{"formula": "InPd7As2", "sg": "I4/mmm, no. 139", "xc": "ML-r2SCAN", "bare plasma frequency ω_pl [eV]": 4.44}
{"formula": "NaSbO3/LaScO3 on BaHf0.75Ge0.25O3(001)", "xc": "an ML model of a dielectric-dependent hybrid + SOC", "remark": "this method failed a lab check", "barrier height for electrons going from NaSbO3 to LaScO3 [eV]": 3.90}
{"formula": "ThNa6Cs2Te6", "sg": "R-3, no. 148", "xc": "ML-r²SCAN+rVV10", "modulus of rigidity (G) [GPa]": 11.3}
{"formula": "Ba5Tc3Ge5Ru2O25", "sg": "P6_3, no. 173", "xc": "ML-r²SCAN+U", "effective mass (holes) [m₀]": 13.2}
{"formula": "Ga2TlRbF8", "sg": "I-4, no. 82", "xc": "ML-r2SCAN", "estimated E_gap [eV]": 5.36}
{"formula": "V3AcO9", "sg": "P2_1/m, no. 11", "case": "Ac diffusing interstitially, ion charge: 3, path: the easiest", "xc": "ML-r²SCAN on a learned potential's paths", "migration energy [eV]": 2.18}
{"formula": "SmRb3Sb2", "sg": "Pccm, no. 49", "xc": "ML-r²SCAN+rVV10", "m_e* [m₀]": 0.96}
{"formula": "interface between VGe2 and Si(001), with P segregated at the interface", "xc": "ML-r²SCAN with HSE06 band edges", "remark": "this method failed a lab check", "electron Schottky barrier [eV]": 0.45}